# Predictions of a model fitted to DFT for real and hypothetical materials (not simulated directly)

Task: estimate the ML-r2SCAN result for amorphous Hf55Si27Cu18 oxynitride with 10% N (remark: a learned potential made the glass).
Answer: static dielectric constant 14.0

Task: estimate the ML-r2SCAN result for 73TiO2-27SiO2 glass (mol%) (remark: a learned potential made the glass).
Answer: static dielectric constant 16.9

Q: What does ML-r2SCAN give for amorphous Hf48Si28Al24 oxide (remark: a learned potential made the glass)?
A: The static dielectric constant is 11.2.

Task: estimate the ML-r2SCAN result for 44MgO-30ZrO2-26BaO glass (mol%) (remark: a learned potential made the glass).
Answer: static dielectric constant 15.5

Task: estimate the ML-r2SCAN result for 85.1GeO2-14.9K2O glass (mol%) (remark: a learned potential made the glass).
Answer: static dielectric constant 7.20

Task: estimate the ML-r2SCAN result for amorphous Ta73Hf10Ti9Ge8 oxide (remark: a learned potential made the glass).
Answer: static dielectric constant 17.9

Q: What does ML-r2SCAN give for amorphous Sb16Ga38Si41Te5 (remark: a learned potential made the glass)?
A: The static dielectric constant is 19.6.

Q: What does ML-r2SCAN give for Y0.57Hf0.43O1.517N0.132 glass (remark: a learned potential made the glass)?
A: The static dielectric constant is 19.7.